Estimates, from a fitted model

Keep in mind that the ML-estimated Debye temperature Θ_D of Re<sub>3</sub>Ge<sub>6.72</sub>Ga<sub>0.28</sub> is 504 kelvin.
CuZnSbSe<sub>3</sub> has an ML-estimated Debye temperature Θ_D that is 210 K.
The ML-estimated Debye temperature of ErPt2Ge2 is on the order of 189 K.
The accepted ML-estimated Debye temperature θ_D of W<sub>2</sub>FeGa<sub>2</sub> is 374 K.
> what's the room-temperature ML-estimated Debye temperature θ_D of KCdBi?
142 K
"MgGaFe<sub>1.14</sub>Pt<sub>0.86</sub>","ML-estimated characteristic Debye temperature","300 K"
Regarding Pb<sub>2</sub>SnCl<sub>6</sub> (P2<sub>1</sub>/c), its ML-estimated Debye temperature is 163 K.
Assume the ML-estimated Debye temperature Θ_D of Ti<sub>2</sub>CSe is 480 kelvins.